Machine-learning estimates, not calculations

| compound | theory | remark | work of separation [J/m^2] |
|---|---|---|---|
| Im-3m W (100)/C2/m Al2O3 (100) | ML-estimated r²SCAN+rVV10 | this method failed a lab check: work of separation | 1.29 |
| Im-3m K(100) on Pnma GeS(001) | ML-estimated r²SCAN+rVV10 | this method failed a lab check: work of separation | 0.79 |
| Pm-3m Ba3SnO(110) on Fd-3m YIr2(110) | ML-estimated r²SCAN+rVV10 | - | 1.87 |
| P-6m2 WC (11-20)/P-31m CaSb2O6 (10-11) | ML-estimated r²SCAN+rVV10 | this method failed a lab check: work of separation | 2.76 |
| Cd (0001) deposited on ZrN (110) | ML-estimated r²SCAN+rVV10 | this method has passed no lab check, and failed one on pairs that react | 2.01 |
| Pm-3m HoHg (111)/R-3c Ga2O3 (0001) | ML-estimated r²SCAN+rVV10 | this method failed a lab check: work of separation | 3.39 |
| P6/mmm LaGa2(10-12) on Fm-3m Cu(110) | ML-estimated r²SCAN+rVV10 | - | 2.53 |
| Im-3m Mo(110) on P42/mnm NiF2(100) | ML-estimated r²SCAN+rVV10 | this method failed a lab check: work of separation | 1.08 |